Estimated by a model fitted to DFT

| formula | theory | remark | result |
|---|---|---|---|
| HfC (100) on a Ni$_3$Sn$_4$ (20$\bar{1}$) substrate | ML-r2SCAN+rVV10 | - | work of interfacial separation 1.7 J/m2 |
| NbIr (101) on a SbI$_3$ (01$\bar{1}$2) substrate | ML-r2SCAN+rVV10 | this method failed a lab check: work of separation | work of interfacial separation 1.7 J/m2 |
| YH$_2$ (111) on a PdHg (111) substrate | ML-r2SCAN+rVV10 | - | work of interfacial separation 2 J/m2 |
| Mo$_5$Si$_3$ (101) on a Tm (10$\bar{1}$0) substrate | ML-r2SCAN+rVV10 | - | work of interfacial separation 3.5 J/m2 |
| Imm2 Cu2SnTe3(010) on P-421m BaSe3(100) | ML-r2SCAN+rVV10 | this method failed a lab check: work of separation | work of interfacial separation 0.3 J/m2 |
| Pb (001)/LaGaO$_3$ (120) stack | ML-r2SCAN+rVV10 | this method failed a lab check: a work of adhesion's change between two substrates | work of separation (WoS) 0.5 J/m2 |
| BiAlO$_3$ (11$\bar{2}$0) on an YNiSb (110) substrate | ML-r2SCAN+rVV10 | - | work of interfacial separation 2.2 J/m2 |
| Ir (100) on a CaH$_2$ (011) substrate | ML-r2SCAN+rVV10 | this method failed a lab check: work of separation | work of interfacial separation 2.9 J/m2 |
| P21/m ZrTe3(001) on Pm-3m TmAu(110) | ML-r2SCAN+rVV10 | - | work of interfacial separation 1.5 J/m2 |
| LaCd (111) on a Bi$_2$GeTe$_4$ (0001) substrate | ML-r2SCAN+rVV10 | this method failed a lab check: work of separation | work of interfacial separation 2.1 J/m2 |
| Hf (0001)/KBr (001) stack | ML-r2SCAN+rVV10 | this method failed a lab check: a work of adhesion's change between two substrates | work of separation (WoS) 0.5 J/m2 |
| Fm-3m NbC(100) on P63/mmc Nb2AlC(0001) | ML-r2SCAN+rVV10 | - | work of interfacial separation 4.2 J/m2 |
| Ta$_2$C (01$\bar{1}$1) on a ZnAs (010) substrate | ML-r2SCAN+rVV10 | this method failed a lab check: work of separation | work of interfacial separation 2.1 J/m2 |
| orthorhombic BiVO$_4$ (010) on a NaMgF$_3$ (001) substrate | ML-r2SCAN+rVV10 | - | work of interfacial separation 0.7 J/m2 |
| P-6m2 TaN(10-10) on Im-3m Nb(111) | ML-r2SCAN+rVV10 | - | work of interfacial separation 3.2 J/m2 |
| Ge (110) on a LuN (100) substrate | ML-r2SCAN+rVV10 | - | work of interfacial separation 1 J/m2 |
| Al (111) on a Sr$_3$GeO (010) substrate | ML-r2SCAN+rVV10 | this method failed a lab check: work of separation | work of interfacial separation 1.2 J/m2 |
| TiAl$_3$ (112) on a Hf$_5$Ge$_3$ (10$\bar{1}$0) substrate | ML-r2SCAN+rVV10 | - | work of interfacial separation 3.5 J/m2 |
| PrCd (110) on a TiH$_2$ (101) substrate | ML-r2SCAN+rVV10 | - | work of interfacial separation 1.7 J/m2 |
| Ir (111)/Mo$_2$C (110) stack | ML-r2SCAN+rVV10 | this method has passed no lab check, and failed one on pairs that react | work of separation (WoS) 4.6 J/m2 |
| Ti$_3$Al (10$\bar{1}$0) on a hexagonal C (0001) substrate | ML-r2SCAN+rVV10 | - | work of interfacial separation 1.4 J/m2 |
| InTe (100) on an InAs (100) substrate | ML-r2SCAN+rVV10 | this method failed a lab check: work of separation | work of interfacial separation 0.8 J/m2 |
| Fd-3m HfMo2(111) on I4/mcm V5Si3(101) | ML-r2SCAN+rVV10 | - | work of interfacial separation 5.4 J/m2 |
| NbIr (110) on a Sm$_2$O$_2$S (0001) substrate | ML-r2SCAN+rVV10 | this method failed a lab check: work of separation | work of interfacial separation 2.2 J/m2 |
| V (110)/HfSi$_2$ (101) stack | ML-r2SCAN+rVV10 | this method has passed no lab check, and failed one on pairs that react | work of separation (WoS) 3.9 J/m2 |
| Ni (110) on a ScVO$_4$ (100) substrate | ML-r2SCAN+rVV10 | this method failed a lab check: work of separation | work of interfacial separation 1.3 J/m2 |
| PaIr$_3$ (111) on a CaS (100) substrate | ML-r2SCAN+rVV10 | this method failed a lab check: work of separation | work of interfacial separation 1.4 J/m2 |
| LaCu$_2$ (0001) on a SnSb$_2$Te$_4$ (0001) substrate | ML-r2SCAN+rVV10 | this method failed a lab check: work of separation | work of interfacial separation 1.8 J/m2 |
| TiAl(101) on CoSi(001) (FeSi structure) | ML-r2SCAN+rVV10 | this method has passed no lab check, and failed one on pairs that react | work of separation (WoS) 3.7 J/m2 |
| P63/mmc Lu(0001) on P41212 Ti5Si4(100) | ML-r2SCAN+rVV10 | - | work of interfacial separation 3.3 J/m2 |
| Cu$_2$ZnGeSe$_4$ (101) on a Ba$_2$ZnSb$_2$ (110) substrate | ML-r2SCAN+rVV10 | - | work of interfacial separation 1 J/m2 |
| CuTe (001) on a Nb (110) substrate | ML-r2SCAN+rVV10 | - | work of interfacial separation 2.1 J/m2 |